ML-r2SCAN+rVV10 predicts that C$_{7}$H$_{8}$ClN in P2$_{1}$2$_{1}$2$_{1}$ has an enthalpy of formation of -0.1 eV atom⁻¹. ML-r2SCAN gives a (10$\bar{1}$4) slab of trigonal dititanium carbide in R$\bar{3}$m a WF of 3.8 eV.